- O2Pt (Pnnm, orthorhombic), nickel dopant on a platinum site (Ni_Pt): ML-HSE06 (remark: further charges may be stable) acceptor ionization energy (-/0) 0.39 eV
- BiO6SbSn (P-31c, trigonal), nitrogen dopant on an oxygen site (N_O): ML-r²SCAN with HSE06 band edges (remark: further charges may be stable) acceptor ionization energy (-/0) 1.14 eV
- GeSe (Pnma, orthorhombic), aluminum dopant on a germanium site (Al_Ge): ML-DD-RSH-CAM (remark: further charges may be stable) acceptor ionization energy (-/0) 0.89 eV
- Al2S4Sr (Fddd, orthorhombic), beryllium dopant on an aluminum site (Be_Al): ML-r²SCAN with HSE06 band edges (remark: further charges may be stable) acceptor ionization energy (-/0) 1.13 eV
- O6Sb2Sr (P-31m, trigonal), carbon dopant on an antimony site (C_Sb): ML-r²SCAN with HSE06 band edges (remark: further charges may be stable) acceptor ionization energy (-/0) 2.37 eV
- stannite Ag2CdSe4Sn, magnesium dopant on a tin site (Mg_Sn): ML-DD-RSH-CAM (remark: further charges may be stable) acceptor ionization energy (-/0) 0.25 eV
- Ge(SeO3)2 (Pa-3), N on O's site: ML-HSE06 (remark: further charges may be stable) acceptor ionization energy (-/0) 2.56 eV
- CdGeLi2S3Se (Cm, monoclinic), vacancy on the selenium sublattice (V_Se): ML-DD-RSH-CAM (remark: further charges may be stable) acceptor ionization energy (-/0) 3.32 eV
- Cd2GeSiP4 (I-4), Sb on Ge's site: ML-HSE06 (remark: further charges may be stable) acceptor ionization energy (-/0) 1.81 eV
- AgLuMg2S4 (Cmmm, orthorhombic), sulfur antisite on the lutetium site (S_Lu): ML-DD-RSH-CAM (remark: further charges may be stable) acceptor ionization energy (-/0) 0.84 eV
- HfO8Ti3 (P-1, triclinic), iron dopant on a hafnium site (Fe_Hf): ML-r²SCAN with HSE06 band edges (remark: further charges may be stable) acceptor ionization energy (-/0) 1.20 eV
- CaCuTe (P63/mmc), Ca vacancy: ML-r²SCAN with HSE06 band edges (remark: further charges may be stable) acceptor ionization energy (-/0) 0.04 eV